- Li14N6P2S3 (space group P-3): ML-DFT (r2SCAN) K0 67 GPa
- Na2S4SnZr (space group P2/c): ML-r²SCAN+rVV10 K0 49.7 GPa